Estimated by a model fitted to DFT

The Sr–Li complex (Sr_Al–Li_Al) in theta-Al₂O₃ was studied in ML-DFT-HSE06, where its pair binding energy (Li_Al× + Sr_Al• -> (Li_Al–Sr_Al)•, positive = bound) equals 1.93 eV. Within surrogate DFT-HSE06, the Ni–As complex (Ni_B–As_B) in c-BN is found to have a pair binding energy (neutral defects, positive = bound) of 3.88 eV. Within estimated DFT-HSE06, the C–Au complex (Cᵢ–Au_C) in 4H-SiC [P6₃mc] is found to have a pair binding energy (Fermi energy at the valence band edge, positive = bound) of 1.35 eV. Within estimated DFT-HSE06, the Nb–Ge complex (Nb_Ga–Ge_Ga) in wurtzite GaN is found to have a pair binding energy (Ge_Ga• + Nb_Ga• -> (Ge_Ga–Nb_Ga)••, positive = bound) of -0.38 eV. Within ML-DFT-HSE06, P on Si's site next to interstitial Cu in α-quartz SiO2 [P3221] is found to have a pair binding energy (Fermi energy at mid-gap, positive = bound) of -1.2 eV. Within estimated DFT-HSE06, the S–Ge complex (S_F–Ge_Ca) in CaF₂ [Fm-3m] is found to have a pair binding energy (Ge_Ca•• + S_F••• -> (Ge_Ca–S_F)•••••, positive = bound) of -0.64 eV. Be on Hf's site next to Nb on Hf's site in monoclinic HfO2 [P21/c] was studied in estimated DFT-HSE06, where its pair binding energy (Fermi energy at the conduction band edge, positive = bound) equals -0.22 eV. Within ML-predicted DFT-HSE06, the O–F complex (O_N–F_O) in Si₂N₂O [Cmc2₁] is found to have a pair binding energy (F_O• + O_N• -> (F_O–O_N)••, positive = bound) of -0.67 eV. The W–Mg complex (W_Zr–Mg_Zr) in monoclinic ZrO₂ [P2₁/c] was studied in estimated DFT-HSE06, where its pair binding energy (Mg_Zr′′ + W_Zr•• -> (Mg_Zr–W_Zr)×, positive = bound) equals 1.09 eV. Within surrogate DFT-HSE06, the Ni–Nb complex (Niᵢ–Nb_Ga) in zinc blende GaAs [F-43m] is found to have a pair binding energy (Fermi energy at mid-gap, positive = bound) of 0.24 eV.